Estimates for ideal, clean interfaces

According to ML-r²SCAN+rVV10, R-3m Ti5Al2C3(0001) on top of P-421m BaTe3(101) (remark: this method failed a lab check: work of separation) has a work of separation of 3.09 J/m².
At the ML-r²SCAN+rVV10 level, the AlF3(01−12)–CuZn(110) interface (remark: this method failed a lab check: a work of adhesion's change between two substrates) shows a work of separation of 0.28 J/m².
At the ML-r²SCAN+rVV10 level, Cmcm BaZnOS(110) on P-3m1 SrMg2Sb2(10-11) shows a work of separation of 1.21 J/m².
At the ML-r²SCAN+rVV10 level, P63/mmc Ta4AlC3(0001) on R-3 La4Ti3O12(0001) (remark: this method failed a lab check: work of separation) shows a work of separation of 1.68 J/m².
At the ML-r²SCAN+rVV10 level, Pm-3m ScPt(110) on top of Fm-3m Fe3Al(110) shows a work of separation of 3.22 J/m².
At the ML-r²SCAN+rVV10 level, I-4 ZnIn2Se4(001) on top of Amm2 BaTiO3(100) shows a work of separation of 1.08 J/m².
According to ML-r²SCAN+rVV10, P63/mcm Ta5N6(10-10) on top of P-31m Ta2N(10-10) has a work of separation of 5.01 J/m².
According to ML-r²SCAN+rVV10, P4/nmm TaMoN(001) on top of P63/mmc Ti2GaN(0001) has a work of separation of 3.38 J/m².
At the ML-r²SCAN+rVV10 level, the TaSi2(11−21)–Rh(001) interface (remark: this method has passed no lab check, and failed one on pairs that react) shows a work of separation of 5.16 J/m².
At the ML-r²SCAN+rVV10 level, the TaN-terminated Ta2N(−12−11)–Rh(001) interface (remark: this method has passed no lab check, and failed one on pairs that react) shows a work of separation of 5.67 J/m².
At the ML-r²SCAN+rVV10 level, P4/mmm TiAlN2(001) [rock salt (100)] on top of F-43m YPtSb(100) (remark: this method failed a lab check: work of separation) shows a work of separation of 1.76 J/m².
At the ML-r²SCAN+rVV10 level, I41/amd WB(001) on top of I-42d SiO2(100) (remark: this method failed a lab check: work of separation) shows a work of separation of 1.93 J/m².
According to ML-r²SCAN+rVV10, Fm-3m TiC(100) on top of Fm-3m La(111) has a work of separation of 2.44 J/m².
At the ML-r²SCAN+rVV10 level, P63/mmc Ru(10-11) on top of R-3m B13C2(0001) shows a work of separation of 4.89 J/m².
According to ML-r²SCAN+rVV10, C2/m Ni3Sn4(001) on top of Pm-3m KMgF3(100) (remark: this method failed a lab check: work of separation) has a work of separation of 0.4 J/m².
At the ML-r²SCAN+rVV10 level, Cmcm YGe3(001) on top of Pm-3n Mo3Ge(111) shows a work of separation of 3.49 J/m².
According to ML-r²SCAN+rVV10, Im-3m V(100) on top of P6/mmm YSi2(10-11) has a work of separation of 3.4 J/m².
According to ML-r²SCAN+rVV10, Fm-3m LiI(100) on top of Fm-3m NiO(100) has a work of separation of 0.5 J/m².
According to ML-r²SCAN+rVV10, P-62m Pt2Ge(10-10) on Pm-3m SrHg(110) has a work of separation of 2.52 J/m².
According to ML-r²SCAN+rVV10, Pnma PrScO3(100) on I41/amd Mg2NF(101) has a work of separation of 1.35 J/m².
According to ML-r²SCAN+rVV10, Pm-3m TiTc(110) on top of I41md NbP(001) has a work of separation of 4.46 J/m².
According to ML-r²SCAN+rVV10, P6/mmm YCu5(11-21) on top of Pm-3m AuZn(110) has a work of separation of 2.87 J/m².
According to ML-r²SCAN+rVV10, P63/mmc Ta3AlC2(0001) on Pm-3m HoHg(110) has a work of separation of 3.3 J/m².
At the ML-r²SCAN+rVV10 level, Pm-3m SrTl(100) on C2/m As2Te3(001) (remark: this method failed a lab check: work of separation) shows a work of separation of 1.73 J/m².